Machine-learning estimates, not calculations

Formula	Space group	System	Theory	Result
HfZrO4	-	0 state of Cr on interstitial sites, ordered ferroelectric	ML-HSE06	activation energy for migration 1.99 eV
zinc-blende InP	-	interstitial Au in the -1 charge state	ML-predicted HSE06	migration barrier 0.83 eV
CuAu-I ordered InGaAs2	P-4m2	Y on Ga's site next to interstitial H, an ordered alloy	ML-HSE06	binding energy for Y_Ga(0) + H_i(+1) → Y_Ga–H_i(+1) 0.25 eV
4H-SiC	-	complex of gallium at a silicon site and a copper atom at an interstitial site	ML-estimated HSE06	Fermi-level-dependent binding energy at the conduction band's bottom -0.13 eV